In0.1875Al0.1875Ga0.625As/In0.5Al0.25Ga0.25As0.3125P0.6875 heterojunction (substrate: GaAs(001)) by ML-HSE06+SOC (remark: this method failed a lab check) => conduction-band edge of the second layer above that of the first layer 0.18 eV
amorphous Ge-Ga-Te-Se (32 at.% Ga, 22 at.% Te and 13 at.% Se, balance Ge) by ML-r2SCAN+rVV10 (remark: a learned potential made the glass) => density (d) 5.26 g cm⁻³
film of TaB2 (0001) on Cu (111), lattice match 2 by ML-r2SCAN+rVV10 (remark: this method failed a lab check) => work of separation per unit area 4.45 J/m2
NaMgP [Pnma] by ML-r²SCAN => ε(0) 12.8
film of RuSb2 (110) on tetragonal PbTiO3 (100) by ML-r2SCAN+rVV10 (remark: this method failed a lab check) => work of separation per unit area 0.54 J/m2
β-Ga2O3/β-Al1.5Ga0.5O3 heterojunction (substrate: β-Ga2O3(010)) by an ML model of a dielectric-dependent hybrid+SOC (remark: this method failed a lab check) => conduction-band edge of the second layer above that of the first layer 1.46 eV
SrSi(BO3)2 [R-3], native oxygen interstitial by ML-r2SCAN with HSE06 band edges (remark: further charges may be stable) => transition level ε(0/+1) measured from the VBM 0.92 eV
NaCu(CO3)(OH) [Pmn21] by ML-r²SCAN => elastic shear modulus 26.6 GPa
ZnO (0001) covered by GdSi by ML-r2SCAN with HSE06 band edges (remark: this method failed a lab check; 4f levels left out) => electron injection barrier -0.67 eV
1L-phosphorene/graphite interface by ML-r2SCAN+rVV10 with HSE06 band edges (remark: this method failed a lab check) => electron injection barrier 0.74 eV
amorphous Si88Sr12 oxide by ML-r²SCAN (remark: a learned potential made the glass) => ε(0) 5.09
amorphous silicon strontium oxide (Si0.82Sr0.18O1.82) by ML-r²SCAN (remark: a learned potential made the glass) => formation energy per atom (ΔE_f) -2.99 eV atom⁻¹
Al0.75Ga0.25N/In0.1875Al0.8125N heterojunction (substrate: Al0.5625Ga0.4375N(10−10)) by ML-HSE06+SOC (remark: this method failed a lab check) => valence-band edge of the first layer above that of the second layer -0.28 eV
Cu3NiNO(331) surface [Fm-3m] by ML-r²SCAN => workfunction 4.97 eV
Ca4Sb3 [I-43d] by ML-r2SCAN, quasi-harmonic to first order => average linear CTE at 300 K (r2SCAN) 17.0 ppm/K
MgSe0.4375Te0.5625/CdS0.5Se0.5 heterojunction (substrate: ZnTe(110)) by ML-HSE06+SOC (remark: this method failed a lab check) => conduction-band edge of the second layer above that of the first layer -1.50 eV